Note: every value here is a machine-learned estimate of the named method's result; none was calculated or measured. Some random noise has been added.

The ML-r2SCAN prediction for the interface segregation energy (lowest-energy interface site minus semiconductor bulk site) of one Al atom in place of a host Si atom at the interface of Si (111) with an overlayer of PdGe (remark: an idealized interface) is -1.38 eV.
For a pair made of substitutional Cl on the N site and substitutional Be on the B site in zinc-blende boron nitride, ML-HSE06 gives the Eb for neutral pair from neutral constituents (positive = bound) as 6.5 eV.
Q: What is the ML-r2SCAN segregation energy per dopant atom for Al occupying one Si site where HfZn2 meets Si (110) (remark: an idealized interface)? A: -1.3 eV.
Within ML-HSE06, the association energy (neutral defects, positive means attraction) for the Ta–Sn complex (Ta_{i}–Sn_{Ga}) in monoclinic Ga2O3 comes to about -0.6 eV.
The ML-r2SCAN number for the segregation energy (dopant energy at the best interface site minus that inside the semiconductor) of interstitial Hf at the interface of IrSi on SiGe (100) (remark: an idealized interface) is -1.89 eV.
The ML-r2SCAN number for the segregation energy (negative when the best interface site is more stable than a site inside the semiconductor) of substitutional C at the boundary between Si (111) and a film of TiCr2 (remark: an idealized interface) is about -0.3 eV.
[ML-r2SCAN] The interface segregation energy for an extra Pt atom between lattice sites at the interface of Cr3Si (A15) on Si (110) (remark: an idealized interface) is about -2.2 eV.
For Y2SiO5 (-111) coated with Au (111), with 4.0e14 atoms/cm² of O at the boundary (remark: not checked against measurements), the relaxed work of separation (cost per unit area of detaching the film, with the impurity on the more favourable face) at the ML-r2SCAN level of theory is 1.0 J/m2.
Checked the ML-HSE06 association energy for neutral pair from neutral constituents (positive = bound) for P on La's site next to interstitial F in rhombohedral LaAlO3 (R-3c) and got 4.7 eV.
